Neural-network predictions for known or invented materials (not simulated directly):

TiVInSi in P63mc, neutral Si vacancy
functional: ML-DFT (PBEsol)
net magnetic moment of the vacancy supercell relative to the pristine supercell: 0.022 μ_B